A fitted model's guesses for possibly hypothetical materials (not first-principles results):

According to ML-r2SCAN meta-GGA, Sr10Al20Zn6Sn5Au9 [P-4m2] has a CIELAB lightness L* of 78.4.

At the ML-r2SCAN meta-GGA level, Ca3Y7Sc2Al6In16 [P3, trigonal] shows a CIELAB lightness L* of 81.8.

At the ML-r2SCAN meta-GGA level, Ti7Mg [Fm-3m, cubic] shows a CIELAB lightness L* of 77.1.

At the ML-r2SCAN meta-GGA level, Th2Mn7Co8Sb3 [Pc, monoclinic] shows a CIELAB lightness L* of 77.5.

According to ML-r2SCAN meta-GGA, Pt6AgBi2 [C2/m, monoclinic] has a CIELAB lightness L* of 81.8.

According to ML-r2SCAN meta-GGA, Ti6Sn2Se [P-62m, hexagonal] has a CIELAB lightness L* of 74.6.

According to ML-r2SCAN meta-GGA, Au2Rh3Sn2 [R-3m, rhombohedral] has a CIELAB lightness L* of 76.5.

At the ML-r2SCAN meta-GGA level, IrZnC [P4/nmm] shows a CIELAB lightness L* of 72.2.

At the ML-r2SCAN meta-GGA level, Sr2Au4Ga3Bi [P-4m2, tetragonal] shows a CIELAB lightness L* of 83.5.

According to ML-r2SCAN meta-GGA, Ti2Ru3Sn [P4/mmm, tetragonal] has a CIELAB lightness L* of 79.7.

At the ML-r2SCAN meta-GGA level, Ti2NbPtAu [P63/mmc] shows a CIELAB lightness L* of 82.0.

At the ML-r2SCAN meta-GGA level, Sc3CAs [Pnma, orthorhombic] shows a CIELAB lightness L* of 65.5.